Estimated by a model fitted to DFT

Crystal & Space group & System & Functional & Remark & Result \\
\hline
α-Al2O3 & R-3c & Be on Al's site next to Br on O's site & ML-estimated HSE06 & shallow levels aren't counted & 0/-2 level relative to the VBM 7.89 eV \\
α-quartz SiO2 & P3221 & As on the Si sublattice next to the Na interstitial & ML-HSE06 & shallow levels aren't counted & (0/-2) level measured from the valence band maximum 7.19 eV \\
polar orthorhombic HfO2 & - & In substituting for Hf next to an In atom occupying a Hf site & ML-estimated HSE06 & shallow levels aren't counted & position of the 0/-2 level above the VBM 1.11 eV \\
4H-SiC & P63mc & Al_C-O_C complex & surrogate HSE06 & shallow levels aren't counted & +2/+1 ionization level above the VBM 0.47 eV \\
β-Ga2O3 & - & P_O substitutional defect and the O vacancy side by side & ML-HSE06 & shallow levels aren't counted & ε(+5/+3) referenced to the valence band edge 1.21 eV \\
diamond cubic Si & Fd-3m & Pd_Si-Cu_i pair & surrogate HSE06 & shallow levels aren't counted & +1/0 level, VBM-referenced 0.48 eV \\
rock-salt MgO & - & one La atom in place of a host Mg atom immediately neighbouring B on the Mg sublattice & estimated HSE06 & shallow levels aren't counted & transition level above valence band (0/-1) 6.09 eV \\
Hf0.5Zr0.5O2 in hafnia's polar orthorhombic form, with Hf and Zr in alternate (001) planes & - & nearest-neighbor pair of a Zr interstitial and Cu at a Zr site & surrogate HSE06 & shallow levels aren't counted & transition level above valence band (+2/+1) 1.95 eV \\